Machine-learning estimates, not calculations

- HfMo$_{2}$(100) [Fd$\bar{3}$m] on a cesium fluoride (100) [Fm$\bar{3}$m] substrate: estimated r2SCAN+rVV10 (remark: this method failed a lab check: work of separation) work of separation W$_{sep}$ 0.81 J m-2
- Sr$_{3}$Ti$_{2}$O$_{7}$(001) [I4/mmm] on a BaAgP(10$\bar{1}$0) [P6$_{3}$/mmc] substrate: estimated r2SCAN+rVV10 work of separation W$_{sep}$ 0.57 J m-2
- Fm-3m Ir(110) on I41/amd LuPO4(110): estimated r2SCAN+rVV10 (remark: this method failed a lab check: work of separation) work of separation W$_{sep}$ 1.07 J m-2
- TiTc(100) [Pm$\bar{3}$m] on a dititanium oxide (0001) [P$\bar{3}$m1] substrate: estimated r2SCAN+rVV10 work of separation W$_{sep}$ 5.86 J m-2
- strontium pyroniobate (010) [Cmc2$_{1}$] on a cobalt(II,III) oxide (110) [Fd$\bar{3}$m] substrate: estimated r2SCAN+rVV10 work of separation W$_{sep}$ 1.24 J m-2
- P63/mmc NiSb(10-10) on I4/mcm TiSb2(110): estimated r2SCAN+rVV10 work of separation W$_{sep}$ 1.62 J m-2
- silver(111)–B-terminated magnesium diboride (0001) interface: estimated r2SCAN+rVV10 (remark: this method has passed no lab check, and failed one on pairs that react) work of separation W$_{sep}$ 2.75 J m-2
- nickel arsenide (10$\bar{1}$0) [P6$_{3}$/mmc] on a barium oxide (100) [Fm$\bar{3}$m] substrate: estimated r2SCAN+rVV10 (remark: this method failed a lab check: work of separation) work of separation W$_{sep}$ 0.72 J m-2
- zirconium(0001)–rutile-type silica(100) interface: estimated r2SCAN+rVV10 (remark: this method failed a lab check: a work of adhesion's change between two substrates) work of separation W$_{sep}$ 1.51 J m-2
- zinc fluoride (100) [P4$_{2}$/mnm] on a lead selenide (100) [Fm$\bar{3}$m] substrate: estimated r2SCAN+rVV10 work of separation W$_{sep}$ 0.36 J m-2
- Fd-3m PrMg2(111) on P63/mmc Ru(0001): estimated r2SCAN+rVV10 work of separation W$_{sep}$ 3.57 J m-2
- silver(111) [Fm$\bar{3}$m] on a LaCuO$_{3}$(11$\bar{2}$0) [R$\bar{3}$c] substrate: estimated r2SCAN+rVV10 work of separation W$_{sep}$ 1.62 J m-2